Surrogate-model predictions

4H-carborundum (P6<sub>3</sub>mc, No. 186), missing C atom neighboring a P-for-C substitution by estimated DFT-HSE06 (remark: shallow levels aren't counted) => acceptor level (0/-1) above E<sub>v</sub> 2.23 eV
germanium, interstitial Na atom neighboring an interstitial H atom by ML-estimated DFT-HSE06 => binding energy of the complex for neutral defects (> 0 is attractive) 1.36 eV
indium gallium zinc oxide (P2/m, No. 10), interstitial Na atom neighboring a Nb-for-Zn substitution, an ordered alloy by ML-predicted DFT-HSE06 (remark: shallow levels aren't counted) => triple donor level (+3/+2) above E<sub>v</sub> 2.27 eV
zinc-blende ZnS, Sn-for-Zn substitution neighboring a Ca-for-Zn substitution by surrogate DFT-HSE06 => binding energy of the complex for (Ca<sub>Zn</sub>-Sn<sub>Zn</sub>)<sup>+2</sup> formed from Ca<sub>Zn</sub><sup>0</sup> + Sn<sub>Zn</sub><sup>+2</sup> (> 0 is attractive) 0.13 eV
zinc-blende boron monoarsenide, Y-for-B substitution neighboring a La-for-B substitution by ML-estimated DFT-HSE06 (remark: shallow levels aren't counted) => donor level (+1/0) above E<sub>v</sub> 0.08 eV
zinc-blende CdTe (F-43m), Na on Cd's site next to Sn on Cd's site by estimated DFT-HSE06 (remark: shallow levels aren't counted) => transition level (+1/-1) above E<sub>v</sub> 1.18 eV
zinc-blende GeSi (F-43m, No. 216), interstitial K atom neighboring a Sb-for-Si substitution, an ordered alloy by ML-DFT-HSE06 => binding energy of the complex for (Sb<sub>Si</sub>-K<sub>i</sub>)<sup>0</sup> formed from Sb<sub>Si</sub><sup>+1</sup> + K<sub>i</sub><sup>+1</sup> + 2 e⁻ (> 0 is attractive) 0.03 eV
aluminium nitride, diffusion of Al-site K via Al vacancies, q = -5 by estimated DFT-r2SCAN => migration barrier 2.72 eV
hafnium zirconate (Pc, No. 7), interstitial Cr diffusion, ordered ferroelectric, q = +2 by surrogate DFT-r2SCAN => migration barrier 2.3 eV
alpha-quartz silicon(IV) oxide, Ga-for-Si substitution neighboring a Be-for-Si substitution by estimated DFT-HSE06 (remark: shallow levels aren't counted) => triple acceptor level (-2/-3) below E<sub>c</sub> 2.99 eV
β-trisilicon tetranitride, interstitial H atom neighboring a Te-for-N substitution by surrogate DFT-HSE06 (remark: shallow levels aren't counted) => transition level (+2/0) above E<sub>v</sub> 2.41 eV
GeO2 (P42/mnm), Ga migration by the interstitial mechanism, rutile, charge +1 by ML-DFT-r2SCAN => migration barrier 0.59 eV
zircon (ZrSiO<sub>4</sub>), Mo-for-Si substitution neighboring a Ge-for-Zr substitution by ML-predicted DFT-HSE06 => binding energy of the complex for (Ge<sub>Zr</sub>-Mo<sub>Si</sub>)<sup>+1</sup> formed from Ge<sub>Zr</sub><sup>0</sup> + Mo<sub>Si</sub><sup>+1</sup> (> 0 is attractive) 0.43 eV
nickel monosilicide (Pnma, No. 62), diffusion of Ni-site Cd via Ni vacancies, orthorhombic by ML-estimated DFT-r2SCAN => migration barrier 2.49 eV
hafnium(IV) oxide (P2<sub>1</sub>/c, No. 14), interstitial Ru diffusion, monoclinic, q = +2 by ML-estimated DFT-HSE06 => migration barrier 3.69 eV
CuAu-type As<sub>2</sub>GaIn, Fe-for-In substitution neighboring an Al-for-Ga substitution, an ordered alloy by ML-estimated DFT-HSE06 (remark: shallow levels aren't counted) => acceptor level (0/-1) above E<sub>v</sub> 0.4 eV